compound & functional & hole barrier from the film into the substrate [eV] \\
\hline
Fm-3m CaO(100) on P63/mmc MoTe2(0001) & ML-r²SCAN+rVV10 with HSE06 band edges & -0.45 \\
c-BN(110)/ScAlN₂(110) [wurtzite (10-10)] interface & ML-r²SCAN+rVV10 with HSE06 band edges & -0.16 \\